Machine-learning estimates, not calculations

| compound | space group | system | method | result |
|---|---|---|---|---|
| c-indium oxide | - | Ag substituting for In complexed with Hf substituting for In | estimated HSE06 | pair binding energy (positive means attraction) for (Ag(In)–Hf(In))⁻ formed from Ag(In)²⁻ + Hf(In)⁺ 0.94 eV |
| theta-alumina | - | B substituting for Al complexed with Ga substituting for Al | ML-HSE06 | pair binding energy (positive means attraction) for neutral defects 0.03 eV |
| rutile germanium dioxide | P4_2/mnm | Al substituting for Ge complexed with Ba substituting for Ge | ML-predicted HSE06 | pair binding energy (positive means attraction) for (Al(Ge)–Ba(Ge))²⁺ formed from Al(Ge)⁰ + Ba(Ge)²⁺ 1.05 eV |
| rhombohedral lanthanum aluminate | R-3c | Ge substituting for Al complexed with Si substituting for O | estimated HSE06 | pair binding energy (positive means attraction) for (Ge(Al)–Si(O))⁺ formed from Ge(Al)⁺ + Si(O)⁰ 0.56 eV |
| rock salt magnesium oxide | Fm-3m | migration of the Co interstitial, q=+3 | surrogate r2SCAN | migration barrier 0.94 eV |
| cubic yttrium oxide | - | Ga substituting for Y complexed with Li substituting for Y | ML-HSE06 | pair binding energy (positive means attraction) for neutral defects 0.98 eV |
| monoclinic zirconia | - | Cl substituting for O complexed with K substituting for Zr | ML-predicted HSE06 | pair binding energy (positive means attraction) for Fermi level at the host's own trapped hole's level 1.03 eV |
| InP | F-43m | O migration by the interstitial mechanism, zinc-blende, charge -2 | surrogate r2SCAN | migration barrier 1.84 eV |
| 4H-SiC | P63mc | Pd on C's site next to S on C's site | ML-estimated HSE06 | pair binding energy (positive means attraction) for (Pd(C)–S(C))²⁺ formed from Pd(C)⁰ + S(C)²⁺ 0.22 eV |
| zinc blende ZnSe | - | missing Se atom complexed with Ni at an interstitial site | ML-HSE06 | pair binding energy (positive means attraction) for neutral defects 0.79 eV |
| diamond-cubic germanium | - | substitutional In complexed with K at an interstitial site | ML-estimated HSE06 | pair binding energy (positive means attraction) for p-type limit, E_F = E_v 0.43 eV |
| diamond cubic Si | Fd-3m | Pd on Si's site next to interstitial Mn | surrogate HSE06 | pair binding energy (positive means attraction) for n-type limit, E_F = E_c 1.43 eV |